# Surrogate-model predictions for known or invented materials

According to ML-r²SCAN, cubic Y₆Al₂BN (Fm3̄m) has a density of states at the Fermi energy of 0.276 per eV per atom.
According to ML-r²SCAN+rVV10 with HSE06 band edges, the niobium gallium carbide (0001)/cadmium oxide (100) interface (remark: this method failed a lab check) has a φBp of 2.16 eV.
According to ML-r²SCAN, tetragonal ordered Mg₀.₅Hg₀.₅S (I4̄2d) has a predicted Eg^dir of 1.75 eV.
According to ML-r²SCAN, BaCuSn (Imma) has a largest intraband plasma frequency of 3.62 eV.